orthorhombic Li2NbVS4 [Pmma] | ML-HSE06+D3 | estimated band gap: 1.26 eV
orthorhombic CeMgPa2O8 [Cmmm] | ML-DFT-HSE06 | estimated band gap: 3.62 eV
tetragonal BaWO4 [I4_1/a] | ML-DFT-HSE06 | estimated band gap: 6.46 eV
TlMnF4 [Cmmm] | ML-DFT-HSE06 | estimated band gap: 3.07 eV
monoclinic Y6P2SeS3 [C2/m] | ML-DFT-HSE06 | estimated band gap: 0.00 eV
orthorhombic AgAlGeSe4 [Imma] | an ML model of an optimally tuned hybrid with spin-orbit coupling | estimated band gap: 0.59 eV
orthorhombic InCu6Ni2Ru2 [Pnnm] | ML-DFT-HSE06 | estimated band gap: 0.00 eV
orthorhombic PtSeS [P2_12_12_1] | ML-QSGW | estimated band gap: 1.57 eV